ML-r2SCAN+rVV10 predicts that Tl3GdS3 (P2_1/m) has a bulk modulus of 25.7 GPa. ML-r²SCAN predicts that CsMgZnBeScSe5 (P1) has a bulk modulus of 36.8 GPa. ML-r²SCAN predicts that Al4Zn3FeCoIr3 (P3m1) has a bulk modulus of 171 GPa. ML-r2SCAN+U gives Mn2TiO4 (Pnma) a bulk modulus of 114 GPa.